Formula; Symmetry; Case; Functional; Remark; Transition level above valence band (+1/0) [eV]
ZrPb2O6; P42/mnm, no. 136; chlorine-for-oxygen substitution (ClO); ML-HSE06 hybrid DFT; further charges may be stable; 2.10
SiN2S3O14; P321, no. 150; phosphorus-for-silicon substitution (PSi); ML-HSE06 hybrid DFT; further charges may be stable; 2.29
palladium selenate (PdSeO4); C2/c, no. 15; nitrogen-for-oxygen substitution (NO); ML-HSE06 hybrid DFT; further charges may be stable; 0.60
Hf3TiO8; P-1; Ta on Hf's site; ML-r2SCAN with HSE06 band edges; further charges may be stable; 3.76
Ag10Si4O13; P-1; Cl on O's site; ML-HSE06 hybrid DFT; further charges may be stable; 1.55
lanthanum oxysulfate (La2O2(SO4)); C2/c, no. 15; sulfur antisite on the lanthanum site (SLa); ML-HSE06 hybrid DFT; further charges may be stable; 3.14
BeMg3Li2NaF11; P31c, no. 159; beryllium self-interstitial (Be_i); ML-HSE06 hybrid DFT; further charges may be stable; 7.89
Sr11Sb4Te5; Cc, no. 9; antimony antisite on the tellurium site (SbTe); ML-HSE06 hybrid DFT; further charges may be stable; 0.06
lutetium sulfide (Lu2S3); R-3c, no. 167; fluorine-for-sulfur substitution (FS); ML-r2SCAN with HSE06 band edges; further charges may be stable; 3.22
silver indium telluride (AgInTe2); Pna21, no. 33; tellurium antisite on the indium site (TeIn); ML-HSE06 hybrid DFT; further charges may be stable; 0.37
aluminum metaborate (AlB3O6); P21/c, no. 14; oxygen self-interstitial (O_i); ML-HSE06 hybrid DFT; further charges may be stable; 0.91
Zn7BaSe8; F-43m, no. 216; aluminum-for-zinc substitution (AlZn); ML-HSE06 hybrid DFT; further charges may be stable; 2.13
Ag2GaAlSe4; I-4; Si on Ga's site; ML-HSE06 hybrid DFT; further charges may be stable; 1.88
indium phosphide (InP); P63mc, no. 186; zirconium-for-indium substitution (ZrIn); ML-r2SCAN with HSE06 band edges; further charges may be stable; 1.35
tricadmium silicate (Cd3SiO5); P4/nmm, no. 129; fluorine-for-oxygen substitution (FO); ML-HSE06 hybrid DFT; further charges may be stable; 2.53
TaZnO3F; P-1, no. 2; cobalt-for-zinc substitution (CoZn); ML-DD-RSH-CAM; further charges may be stable; 3.20
HfS2; P63/mmc; F on S's site; ML-r2SCAN+rVV10 with HSE06 band edges; further charges may be stable; 1.83
ZnSrOSe; Cmcm, no. 63; missing oxygen atom (VO); ML-DD-RSH-CAM; further charges may be stable; 2.00
WO(P2O7); C2/m; V on W's site; ML-r2SCAN+rVV10 with HSE06 band edges; further charges may be stable; 0.70
AuSbF6; Fm-3m, no. 225; fluorine self-interstitial (F_i); ML-r2SCAN with HSE06 band edges; further charges may be stable; 0.42
SrBa2O3; Immm, no. 71; lithium-for-strontium substitution (LiSr); ML-DD-RSH-CAM; further charges may be stable; 1.16
ZnGaON; Pca21; Si on Ga's site; ML-HSE06 hybrid DFT; further charges may be stable; 2.65
yttrium oxytelluride (Y2O2Te); I4/mmm, no. 139; fluorine-for-tellurium substitution (FTe); ML-r2SCAN with HSE06 band edges; further charges may be stable; 1.56
NaSi; C2/c; V on Si's site; ML-r2SCAN with HSE06 band edges; further charges may be stable; 0.50